Surrogate-model predictions

crystal; functional; remark; result
SnSe(010) [Cmcm]/WS2(0001) [P6_3/mmc] interface; ML-estimated r2SCAN+rVV10; -; work of interfacial separation 0.4 J m-2
P-6m2 WC(11-20) on I-42d SiO2(001); ML-estimated r2SCAN+rVV10; this method failed a lab check: work of separation; work of interfacial separation 2.4 J m-2
Ni3Ge(100) [Pm-3m]/InN(10-10) [P6_3mc] interface; ML-estimated r2SCAN+rVV10; this method failed a lab check: work of separation; work of interfacial separation 3.03 J m-2
Hf(0001) in contact with Al-terminated 211 MAX-type Ti2AlC(0001); ML-estimated r2SCAN+rVV10; this method has passed no lab check, and failed one on pairs that react; work of separation (WoS) 3.53 J m-2
Pnma Cr3C2(001) on Cmcm NiB(110); ML-estimated r2SCAN+rVV10; -; work of interfacial separation 4.28 J m-2
I4/mmm Ca4Bi2O(001) on P63mc ZnO(10-10); ML-estimated r2SCAN+rVV10; -; work of interfacial separation 1.15 J m-2
NbTe4(100) [P4/mcc]/Ag2SiO3(001) [P2_12_12_1] interface; ML-estimated r2SCAN+rVV10; this method failed a lab check: work of separation; work of interfacial separation 0.99 J m-2
Mo5Ge3(101) [I4/mcm]/Ti3Se4(10-10) [P6_3/m] interface; ML-estimated r2SCAN+rVV10; -; work of interfacial separation 2.11 J m-2